This document contains no calculations or measurements, only machine-learned estimates of what each named method would give. Some random noise has been added.

For K(110) in contact with rock salt-type MgO(110) across an interface containing 14.3 atoms/nm² of B (remark: not checked against measurements), the surrogate r2SCAN relaxed adhesion energy (work per area to split the interface, minimized over which surface keeps the impurity) is 0.96 J/m2.
[surrogate r2SCAN] The segregation energy (minimum dopant energy over interface sites minus its energy within the semiconductor) for In on a host lattice site at the interface of Zr on Ge(001) (remark: an idealized interface) is -0.8 eV.
For interstitial Al adjacent to a single Cd atom replacing Ga in wurtzite GaN, the pair binding energy (energy of the isolated neutral defects minus that of the neutral pair) at the surrogate HSE06 level of theory is about 3.7 eV.
Within the surrogate r2SCAN+rVV10 approximation, the relaxed work of separation (cost per unit area of detaching the film, with the impurity on the more favourable face) for the Cr(110)/antifluorite-type Na2O(111) interface with 13.5 B atoms per square nanometre (remark: this method failed a lab check: a work of adhesion's change between two substrates) takes the value 0.95 J/m².
The binding energy (separated minus paired, all defects neutral) obtained with surrogate HSE06 for a single Co adatom immediately neighbouring Pd occupying one Te site in monolayer MoTe2 is 1.24 eV.
In this work, the neutral binding energy (referenced to the two isolated neutral defects, positive if pairing is favoured) for a pair of adjacent defects in SrTiO3 comprising Ge at a site normally held by Sr and the Cl_i defect at the surrogate HSE06 level is 4.8 eV.
With the surrogate HSE06 functional, the defect-defect binding energy for a single F atom replacing O and the C interstitial in adjacent positions in the rhombohedral LaAlO3 lattice (remark: all defects neutral) works out to 2.7 eV.
For a system consisting of a complex of As substituting for C and As at a site normally held by C at nearest-neighbour separation in 3C-SiC, the surrogate HSE06 defect binding energy (pair and separate parts all uncharged, positive means bound) is about 0.21 eV.
This section concerns α-MoB-type WB(112) coated with TiN(001), with Mn at 10.4 atoms per nm² at the boundary (remark: this method has passed no lab check, and failed one on pairs that react), whose relaxed work of separation in surrogate r2SCAN+rVV10 is about 3.6 J/m².
The surrogate r2SCAN number for the dopant segregation energy of an extra Cu atom between lattice sites at the interface that Si(001) forms with RhGe (remark: an idealized interface) is about -1.8 eV.
The surrogate r2SCAN number for the interfacial work of separation (both surfaces relaxed, impurity retained by the one that binds it more strongly) of the Ag(001)/delafossite-type PtCoO2(01-12) boundary decorated with 5.8e14 O atoms per square centimetre (remark: not checked against measurements) is 1.1 J/m2.
